{"compound": "ZnCdMgAs2", "space_group": "#142", "system": "temperature: 300", "method": "ML-r²SCAN+rVV10", "lattice contribution to the thermal conductivity at 300 K (directional average, single isotope per element, r2SCAN + BTE) [W/m·K]": 0.89}
{"compound": "HgMg2P12", "space_group": "#10", "system": "at a temperature of 300 K", "method": "ML-r²SCAN", "κ_L (isotopically pure) [W/m·K]": 1.55}
{"compound": "Al2CaAs8S10", "space_group": "#164", "system": "at a temperature of 300 K", "method": "ML-r²SCAN+rVV10", "κ_L (isotopically pure) [W/m·K]": 3.4}
{"compound": "Sn2Ge3Si14", "space_group": "C2221", "system": "at 300 K", "method": "ML-r²SCAN", "κ_L (isotopically pure) [W/m·K]": 26.1}
{"compound": "ScRbS2", "space_group": "#166", "system": "at a temperature of 300 K", "method": "ML-r²SCAN+rVV10", "κ_L (isotopically pure) [W/m·K]": 5.0}
{"compound": "Sr3NF3", "space_group": "#221", "system": "at a temperature of 300 K", "method": "ML-r²SCAN", "κ_L (isotopically pure) [W/m·K]": 5.2}
{"compound": "Ca6FeB2N7", "space_group": "#18", "system": "at a temperature of 300 K", "method": "ML-r²SCAN", "κ_L (isotopically pure) [W/m·K]": 3.5}
{"compound": "Al2BSbN2", "space_group": "#2", "system": "at a temperature of 300 K", "method": "ML-r²SCAN", "κ_L (isotopically pure) [W/m·K]": 33}
{"compound": "Ba3CdP4", "space_group": "C2/c", "system": "at 300 K", "method": "ML-r²SCAN+rVV10", "κ_L (isotopically pure) [W/m·K]": 1.88}
{"compound": "Cr4InAgS8", "space_group": "#194", "system": "at a temperature of 300 K", "method": "ML-r²SCAN", "κ_L (isotopically pure) [W/m·K]": 5.1}
{"compound": "CrLaSrO4", "space_group": "#107", "system": "at a temperature of 300 K", "method": "ML-r²SCAN+U", "κ_L (isotopically pure) [W/m·K]": 5.8}
{"compound": "W2Zn2Ti6O17", "space_group": "#10", "system": "at a temperature of 300 K", "method": "ML-r²SCAN+U", "κ_L (isotopically pure) [W/m·K]": 4.2}
{"compound": "K4GeP4S12", "space_group": "#1", "system": "at a temperature of 300 K", "method": "ML-r²SCAN", "κ_L (isotopically pure) [W/m·K]": 0.40}
{"compound": "Ti2GeO6", "space_group": "#162", "system": "at a temperature of 300 K", "method": "ML-r²SCAN+U", "κ_L (isotopically pure) [W/m·K]": 8.2}
{"compound": "Ba3HoSc3N6O12", "space_group": "P3m1", "system": "at 300 K", "method": "ML-r²SCAN", "κ_L (isotopically pure) [W/m·K]": 1.92}
{"compound": "ordered CaSn0.5Ge0.5Te2", "space_group": "#6", "method": "ML-r²SCAN+rVV10", "lattice contribution to the thermal conductivity at 300 K (directional average, single isotope per element, r2SCAN + BTE) [W/m·K]": 1.63}